Surrogate-model predictions

cubic Al (110) on an orthorhombic WP2 (111) substrate; ML-estimated r2SCAN+rVV10; interfacial work of separation 2.3 J m-2
C2/m In2Si2O7(110) on P-3m1 AgScSe2(10-10); ML-estimated r2SCAN+rVV10; interfacial work of separation 1.1 J m-2
orthorhombic Pd3Te2 (021) on a monoclinic Gd3BiO3 (20-1) substrate; ML-estimated r2SCAN+rVV10 (remark: this method failed a lab check: work of separation); interfacial work of separation 2.5 J m-2
P63mc GaN(10-10) on Pnma BaBr2(100); ML-estimated r2SCAN+rVV10; interfacial work of separation 0.7 J m-2
AgMg (110)/Sn-ended CaSnO3 (010) (orthorhombic perovskite type) stack; ML-estimated r2SCAN+rVV10 (remark: this method failed a lab check: a work of adhesion's change between two substrates); interfacial work of separation 2.1 J m-2
Fd-3m ScNi2(100) on P6/mmm YB2(10-11); ML-estimated r2SCAN+rVV10; interfacial work of separation 3.4 J m-2
orthorhombic K2PtS2 (001) on an orthorhombic CdP2 (010) substrate; ML-estimated r2SCAN+rVV10; interfacial work of separation 0.8 J m-2
cubic PaAs (100) on a cubic V3Sn (100) substrate; ML-estimated r2SCAN+rVV10; interfacial work of separation 2.4 J m-2
orthorhombic CoAsS (010) on a tetragonal SnF4 (001) substrate; ML-estimated r2SCAN+rVV10; interfacial work of separation 0.6 J m-2
Pm-3m SrTl(111) on I4/mcm Ta2Ni(110); ML-estimated r2SCAN+rVV10; interfacial work of separation 2.6 J m-2
orthorhombic CoGe2 (201) on a cubic Rh2P (110) substrate; ML-estimated r2SCAN+rVV10; interfacial work of separation 2.9 J m-2
cubic Ti3AlN (110) on a cubic V3Sn (100) substrate; ML-estimated r2SCAN+rVV10; interfacial work of separation 4.3 J m-2
cubic Ag (100) on a hexagonal NbB2 (11-20) substrate; ML-estimated r2SCAN+rVV10; interfacial work of separation 2.4 J m-2
rhombohedral NaInSe2 (10-14) on an orthorhombic SrHfO3 (010) substrate; ML-estimated r2SCAN+rVV10; interfacial work of separation 1.1 J m-2
SnSe (111) (Cmcm) on an orthorhombic InS (010) substrate; ML-estimated r2SCAN+rVV10; interfacial work of separation 1 J m-2
hexagonal Tm (10-10) on a cubic RbF (100) substrate; ML-estimated r2SCAN+rVV10 (remark: this method failed a lab check: work of separation); interfacial work of separation 0.6 J m-2
tetragonal NbIr (100) on a cubic YbIn (110) substrate; ML-estimated r2SCAN+rVV10; interfacial work of separation 3.4 J m-2
cubic K2O (111) on a monoclinic Ba2Bi2O5 (10-1) substrate; ML-estimated r2SCAN+rVV10; interfacial work of separation 0.6 J m-2
P42/mnm V8N(110) on P-6m2 TaN(10-10); ML-estimated r2SCAN+rVV10; interfacial work of separation 4.1 J m-2
hexagonal Nb4AlC3 (0001) on a rhombohedral NaScO2 (0001) substrate; ML-estimated r2SCAN+rVV10 (remark: this method failed a lab check: work of separation); interfacial work of separation 0.6 J m-2
hexagonal Hf5Si3 (10-10) on a cubic ZrIr3 (100) substrate; ML-estimated r2SCAN+rVV10; interfacial work of separation 5.6 J m-2
cubic Cu3NbSe4 (110) on a cubic KTaO3 (110) substrate; ML-estimated r2SCAN+rVV10; interfacial work of separation 0.9 J m-2
I4/mmm Pt2Si(100) on P-62m CaP(10-10); ML-estimated r2SCAN+rVV10 (remark: this method failed a lab check: work of separation); interfacial work of separation 2.3 J m-2
orthorhombic Co2Si (100) on a monoclinic HfS3 (001) substrate; ML-estimated r2SCAN+rVV10 (remark: this method failed a lab check: work of separation); interfacial work of separation 2 J m-2
Sc (0001)/TaC (001) (rock salt type) stack; ML-estimated r2SCAN+rVV10 (remark: this method has passed no lab check, and failed one on pairs that react); interfacial work of separation 3.1 J m-2
cubic Cu (110) on a cubic HoMg (110) substrate; ML-estimated r2SCAN+rVV10; interfacial work of separation 2.9 J m-2
tetragonal Sn (110) on a cubic TaIr3 (111) substrate; ML-estimated r2SCAN+rVV10; interfacial work of separation 3 J m-2
SiO2 (101) (P41212) on a cubic ZnTe (111)A substrate; ML-estimated r2SCAN+rVV10; interfacial work of separation 1.3 J m-2
tetragonal BaO2 (110) on a tetragonal GeO2 (100) substrate; ML-estimated r2SCAN+rVV10; interfacial work of separation 0.6 J m-2
tetragonal TaP (001) on a cubic RbF (100) substrate; ML-estimated r2SCAN+rVV10 (remark: this method failed a lab check: work of separation); interfacial work of separation 0.7 J m-2
cubic CoAl (110) on a tetragonal InGaP2 (100) [zincblende (110)] substrate; ML-estimated r2SCAN+rVV10 (remark: this method failed a lab check: work of separation); interfacial work of separation 2.2 J m-2
P63/mmc AuSn(10-10) on P6/mmm SrPd5(11-21); ML-estimated r2SCAN+rVV10; interfacial work of separation 2.4 J m-2